Estimated by a model fitted to DFT

ML-estimated r2SCAN+rVV10 predicts that Pm-3m NbIr3(100) on P-4m2 AlGaAs2(100) [zincblende (110)] (remark: this method failed a lab check: work of separation) has a work of separation W_sep of 3.49 J/m^2.
ML-estimated r2SCAN+rVV10 gives hcp Os(0001)/pyrite-type PdAs2(111) a work of separation W_sep of 3.64 J/m^2.
ML-estimated r2SCAN+rVV10 predicts that Cmc21 WP2(010) on Pm-3m LuMg(100) has a work of separation W_sep of 3.91 J/m^2.
ML-estimated r2SCAN+rVV10 predicts that Fd-3m YIr2(111) on P63/mmc Nb2GaC(0001) has a work of separation W_sep of 4.35 J/m^2.
ML-estimated r2SCAN+rVV10 gives anti-ThCr2Si2-type Gd2BiO2(101)/β-PbF2(111) (remark: this method failed a lab check: work of separation) a work of separation W_sep of 1.28 J/m^2.
ML-estimated r2SCAN+rVV10 predicts that fcc Al(100)/orthorhombic ScSi(001) has a work of separation W_sep of 1.79 J/m^2.
ML-estimated r2SCAN+rVV10 predicts that orthorhombic ScGe(111)/orthorhombic HfSi(210) has a work of separation W_sep of 2.36 J/m^2.
ML-estimated r2SCAN+rVV10 gives cubic CoSi2(111)/tetragonal TiAl3(101) a work of separation W_sep of 3.39 J/m^2.
ML-estimated r2SCAN+rVV10 gives β-Ta2N(10-10)/monoclinic TaON(100) (remark: this method failed a lab check: work of separation) a work of separation W_sep of 3.06 J/m^2.
ML-estimated r2SCAN+rVV10 gives tetragonal WB(112)/cubic ZrRh3(100) a work of separation W_sep of 4.73 J/m^2.
ML-estimated r2SCAN+rVV10 predicts that rhombohedral Zr3O(0001)/hexagonal Nb2GaC(0001) has a work of separation W_sep of 4.82 J/m^2.
ML-estimated r2SCAN+rVV10 gives Co(0001) on RhSi(001) (FeSi structure) (remark: this method has passed no lab check, and failed one on pairs that react) a work of separation W_sep of 3.45 J/m^2.
ML-estimated r2SCAN+rVV10 predicts that kesterite Cu2ZnSnS4(100)/cubic GaP(100) has a work of separation W_sep of 2.28 J/m^2.
ML-estimated r2SCAN+rVV10 gives cubic Pd3Sn(111)/trigonal MgI2(0001) (remark: this method failed a lab check: work of separation) a work of separation W_sep of 0.39 J/m^2.
ML-estimated r2SCAN+rVV10 gives Cmcm ZrSi(001) on I4/mmm TiAl3(112) a work of separation W_sep of 2.99 J/m^2.
ML-estimated r2SCAN+rVV10 gives CsCl-type NdCd(110)/tetragonal SnO2(110) (remark: this method failed a lab check: work of separation) a work of separation W_sep of 2.76 J/m^2.
ML-estimated r2SCAN+rVV10 gives P63/mmc Nb4AlC3(0001) on Pmmn Cu3Ge(100) a work of separation W_sep of 3.97 J/m^2.
ML-estimated r2SCAN+rVV10 gives cubic ZrC(100)/cubic PbSe(100) (remark: this method failed a lab check: work of separation) a work of separation W_sep of 0.74 J/m^2.
ML-estimated r2SCAN+rVV10 predicts that Cu3Au-type PaIr3(111)/TaN(10-11) [P-6m2] has a work of separation W_sep of 4.59 J/m^2.
ML-estimated r2SCAN+rVV10 predicts that monoclinic Ni3Sn4(001)/sulvanite-type Cu3TaTe4(100) (remark: this method failed a lab check: work of separation) has a work of separation W_sep of 0.93 J/m^2.
ML-estimated r2SCAN+rVV10 predicts that monoclinic LaNbO4(010)/orthorhombic ZnGeN2(010) has a work of separation W_sep of 2.03 J/m^2.
ML-estimated r2SCAN+rVV10 gives tetragonal Ti5Se4(100)/C15 YNi2(110) a work of separation W_sep of 1.91 J/m^2.
ML-estimated r2SCAN+rVV10 predicts that I4/m Nb4N5(100) on Cmcm Nb2B3(010) has a work of separation W_sep of 3.05 J/m^2.
ML-estimated r2SCAN+rVV10 gives cubic RhSi(100)/rhombohedral PdCoO2(0001) a work of separation W_sep of 4.54 J/m^2.